Task: estimate the ML-r2SCAN meta-GGA result for orthorhombic Ag$_3$Zn$_7$Ga (Cmmm).
Answer: cell volume per atom 15.7 Å^3/atom

Q: What does ML-r²SCAN + spin-orbit coupling give for trigonal Rb$_2$SrZn$_2$S$_4$ (P3)?
A: The conduction band spin-splitting energy is 0.0 meV.

Task: estimate the ML-r²SCAN shifted to the HSE06 gap result for trigonal Tl$_2$Hf(AsO$_4$)$_2$ (P$\bar{3}$).
Answer: photovoltaic efficiency limit of a 0.5 μm film from direct optical transitions 0.1 %

Q: What does ML-r2SCAN meta-GGA give for MnGe2As3 (Cm)?
A: The ρ$_0$ × λ is 44.3 ×10⁻¹⁶ Ω m².